Surrogate-model predictions

## rock-salt magnesium oxide, Sn–Cu complex (Sn_Mg–Cu_Mg)
estimated HSE06 results
remark: shallow levels aren't counted
(+/2+) thermodynamic transition level below the conduction band edge: 3.78 eV

## monoclinic zirconium dioxide, Zr–S complex (Zr_i–S_O)
ML-predicted HSE06 results
remark: shallow levels aren't counted
(2+/3+) thermodynamic transition level below the conduction band edge: 1.83 eV

## α-gallium nitride, Li–O complex (Li_i–O_N)
estimated HSE06 results
remark: shallow levels aren't counted
(0/2+) thermodynamic transition level below the conduction band edge: 0.11 eV

## ZnTe (F-43m), N on Te's site next to Sb on Zn's site
ML-predicted HSE06 results
remark: shallow levels aren't counted
(−/0) thermodynamic transition level below the conduction band edge: 0.51 eV

## monoclinic hafnia (No. 14), Cu–Re complex (Cu_i–Re_Hf)
surrogate HSE06 results
remark: shallow levels aren't counted
(+/2+) thermodynamic transition level below the conduction band edge: 2.3 eV

## cubic boron arsenide (No. 216), Sb–C complex (Sb_B–C_As)
surrogate HSE06 results
remark: shallow levels aren't counted
(0/+) thermodynamic transition level below the conduction band edge: 0.35 eV

## 2H-WS2 (P63/mmc), Fe on W's site next to interstitial N
ML-HSE06 results
remark: shallow levels aren't counted
(−/+) thermodynamic transition level below the conduction band edge: 1.02 eV

## C-type yttria, vacancy–Mo complex (Va_O–Mo_Y)
ML-estimated HSE06 results
remark: shallow levels aren't counted
(0/+) thermodynamic transition level below the conduction band edge: 1.59 eV